Within ML-r2SCAN + SOC, AgSr₂BS₄ (Pmn2₁) is found to have an energy separation of the spin-split conduction bands of 0.1 meV.